# A fitted model's guesses

At the ML-r2SCANh level, trigonal Ba6InO20Ru4Sb (P-3m1, trigonal) (remark: without LO-TO splitting) shows a maximum zone-center phonon frequency (no LO-TO splitting) of 797 cm^-1.